These calculated values have been blurred a little, so none is exact

{"compound": "baddeleyite-type hafnium dioxide", "system": "Y–C complex (Y_Hf–C_O)", "method": "approximate HSE06 hybrid DFT", "remark": "C_O–Y_Hf(+5) has rearranged away from the named sites; C_O–Y_Hf(+5) may not be converged", "transition level above valence band (+5/+3) [eV]": 1.7}
{"compound": "4H-carborundum", "system": "vacancy–F complex (Vac_C–F_C)", "method": "approximate HSE06 hybrid DFT", "binding energy (positive if they attract) (F_C(+1) + v_C(-1) → F_C–v_C(0)) [eV]": 2.38}
{"compound": "monoclinic zirconium oxide", "space_group": "P2_1/c", "system": "Sc–Ca complex (Sc_Zr–Ca_Zr)", "method": "approximate HSE06 hybrid DFT", "remark": "the host may rearrange around Ca_Zr–Sc_Zr(0); the host may rearrange around Ca_Zr–Sc_Zr(-1)", "transition level below conduction band (0/-1) [eV]": 4.14}